Surrogate-model predictions for materials that may not exist.

With ML-r2SCAN+rVV10 with HSE06 band edges, we obtain for Pna21 MgSiN2(100) covered by P63/mmc Pm(0001) (remark: this method failed a lab check; 4f levels left out) an electron barrier of 2.64 eV.
Calculations on Fm-3m ZrO2(111) covered by Pm-3m HfRu(110) with ML-r2SCAN+rVV10 with HSE06 band edges (remark: this method failed a lab check) yield an electron barrier of 1.04 eV.
Calculations on Pm-3m SrTiO3(110) covered by Fm-3m Co(110) with ML-r2SCAN+rVV10 with HSE06 band edges (remark: this method failed a lab check) yield an electron barrier of 0.21 eV.
With ML-r2SCAN+rVV10 with HSE06 band edges, we obtain for Fm-3m HoN(100) covered by Cmcm TiSi2(001) (remark: this method failed a lab check; 4f levels left out) an electron barrier of -0.24 eV.
With ML-r2SCAN+rVV10 with HSE06 band edges, we obtain for R-3m B6As(01-12) covered by P4/mmm NbIr(100) (remark: this method failed a lab check) an electron barrier of 1.35 eV.
With ML-r2SCAN+rVV10 with HSE06 band edges, we obtain for Fm-3m TiN(100) on P-3m1 Sm2O2S(0001) (remark: this method failed a lab check; 4f levels left out) an electron barrier of 0.76 eV.
With ML-r2SCAN+rVV10 with HSE06 band edges, we obtain for Fm-3m Li3Sb(110) covered by Fm-3m Ag(111) (remark: this method failed a lab check) an electron barrier of 0.52 eV.
Calculations on Fm-3m MgO(100) covered by Pm-3m FeRh(110), fit 2 with ML-r2SCAN+rVV10 with HSE06 band edges (remark: this method failed a lab check) yield an electron barrier of 3.43 eV.
With ML-r2SCAN+rVV10 with HSE06 band edges, we obtain for Fm-3m TmN(100) covered by Fm-3m Rh(100) (remark: this method failed a lab check; 4f levels left out) an electron barrier of 0.24 eV.
Calculations on R-3m CaCN2(01-12) covered by P4/mmm TiAl(101) with ML-r2SCAN+rVV10 with HSE06 band edges (remark: this method failed a lab check) yield an electron barrier of 1.83 eV.
Calculations on Pnma YCuS2(100) covered by Fm-3m Cu(100) with ML-r2SCAN+rVV10 with HSE06 band edges (remark: this method failed a lab check) yield an electron barrier of 0.78 eV.
With ML-r2SCAN+rVV10 with HSE06 band edges, we obtain for Pm-3m Ni3Ge(111) on Pmn21 Ag3AsS4(010) (remark: this method failed a lab check) an electron barrier of 0.51 eV.
Calculations on P63/mmc Re(0001) on Pbcm TlF(100) with ML-r2SCAN+rVV10 with HSE06 band edges (remark: this method failed a lab check) yield an electron barrier of 0.76 eV.
With ML-r2SCAN+rVV10 with HSE06 band edges, we obtain for Fm-3m Mg2Si(111) covered by P63/mmc V2AlC(0001) (remark: this method failed a lab check) an electron barrier of -0.15 eV.
With ML-r2SCAN+rVV10 with HSE06 band edges, we obtain for P2/c ScTaO4(010) covered by Cmcm TiSi2(021) (remark: this method failed a lab check) an electron barrier of 1.17 eV.
Calculations on P-4m2 InGaP2(100) [zincblende (110)] covered by Pm-3m ScAl3(111) with ML-r2SCAN+rVV10 with HSE06 band edges (remark: this method failed a lab check) yield an electron barrier of 0.73 eV.
Calculations on R-3c AlF3(01-12) covered by I41md TaAs(001) with ML-r2SCAN+rVV10 with HSE06 band edges (remark: this method failed a lab check) yield an electron barrier of 3.25 eV.
Calculations on P63/mmc Zr(0001) on I41/amd ThCl4(001), fit 2 with ML-r2SCAN+rVV10 with HSE06 band edges (remark: this method failed a lab check) yield an electron barrier of 0.61 eV.
Calculations on I41/amd Sn(101) on Fm-3m NaBr(100) with ML-r2SCAN+rVV10 with HSE06 band edges (remark: this method failed a lab check) yield an electron barrier of 2.46 eV.
With ML-r2SCAN+rVV10 with HSE06 band edges, we obtain for Pna21 CdP2(100) covered by P6/mmm BaAg5(11-21) (remark: this method failed a lab check) an electron barrier of 1.02 eV.
Calculations on Cmc21 Bi2GeO5(100) covered by Fd-3m LaMg2(100) with ML-r2SCAN+rVV10 with HSE06 band edges (remark: this method failed a lab check) yield an electron barrier of 0.59 eV.
Calculations on Fd-3m MgCu2(111) on Cmcm CaSO4(001) with ML-r2SCAN+rVV10 with HSE06 band edges (remark: this method failed a lab check) yield an electron barrier of 2.70 eV.
With ML-r2SCAN+rVV10 with HSE06 band edges, we obtain for P21/c BaO2H2(001) covered by I41/amd Sn(110) (remark: this method failed a lab check) an electron barrier of 3.43 eV.
Calculations on F-43m BeS(110) covered by Fd-3m YRh2(100) with ML-r2SCAN+rVV10 with HSE06 band edges (remark: this method failed a lab check) yield an electron barrier of 1.55 eV.
Calculations on P4/nmm NdSF(001) covered by Fd-3m LaRh2(110) with ML-r2SCAN+rVV10 with HSE06 band edges (remark: this method failed a lab check; 4f levels left out) yield an electron barrier of -0.12 eV.
With ML-r2SCAN+rVV10 with HSE06 band edges, we obtain for P-43m Cu3TaS4(110) covered by Cmcm YGe3(001) (remark: this method failed a lab check) an electron barrier of 1.33 eV.
Calculations on I-42m Cu2ZnSiTe4(001) covered by Fd-3m LuRh2(111) with ML-r2SCAN+rVV10 with HSE06 band edges (remark: this method failed a lab check) yield an electron barrier of 0.54 eV.
Calculations on Fm-3m Ag(110) on Pnma Sb2S3(100) with ML-r2SCAN+rVV10 with HSE06 band edges (remark: this method failed a lab check) yield an electron barrier of 0.36 eV.
With ML-r2SCAN+rVV10 with HSE06 band edges, we obtain for P63/mmc SrAgP(0001) covered by Fm-3m Au(100) (remark: this method failed a lab check) an electron barrier of 1.03 eV.
Calculations on Pmc21 AlInN2(010) [wurtzite (10-10)] covered by Pm-3m CuAu3(111) with ML-r2SCAN+rVV10 with HSE06 band edges (remark: this method failed a lab check) yield an electron barrier of 0.98 eV.
With ML-r2SCAN+rVV10 with HSE06 band edges, we obtain for Fddd SrN6(001) covered by P63/mmc Ti2AlN(10-10) (remark: this method failed a lab check) an electron barrier of 1.35 eV.
Calculations on Fm-3m NaBr(110) covered by Fm-3m Ni(100) with ML-r2SCAN+rVV10 with HSE06 band edges (remark: this method failed a lab check) yield an electron barrier of 1.35 eV.